Estimates, from a fitted model

Table. ML-estimated fundamental band gap [eV].
Ca2AgSb0.68Fe0.32S4: 1.55
Cu4Sb5PbS11: 1.24
Mg3Sb1.74Bi0.26: 0.52
Ba3Co2O6: 1.04
SrPt(BrO3)4: 2.62
Cd0.07Al0.94Te0.06Sb0.93: 1.59
Sc4Ti(SO)4: 1.08
B5.5In0.5P: 2.90
Na2ZnNi2Ge2S8: 1.87
As2S2.3Se0.7: 2.19
BaLaAgSe3: 2.27
MgBr2O6: 5.49
AgClH4O4Se (Pna21, No. 33): 3.84
KNbBa3O6: 3.86
KBeSb: 1.39
Cd0.01In0.99Te0.05As0.95: 0.55
LiSr0.3Eu0.7H3: 1.77
AgSbOCl1.6I0.4: 2.53
I4122 BeGe2: 0.68
Cs2KAlBr6 (Fm-3m, No. 225): 5.26
Mn2.49Zn0.51O4: 2.13
LiMn1.58Ti0.42O4: 1.38
Ho2Co2S2O3: 1.61
Al0.6In0.4N (P63mc, No. 186): 3.17
Sn0.99Ba0.01O2: 3.81
P-4m2 LiGa3Sb2Te2: 1.16
Tl1.99Na0.01SiSe3: 1.78
NbI1.3Br0.7O: 1.29
BaNd1.96Ce0.04CoO5: 2.11
CoBr3O9: 2.96
LiNb3(TaO3)4: 0.66
Mn9O17Pb3V2: 2.22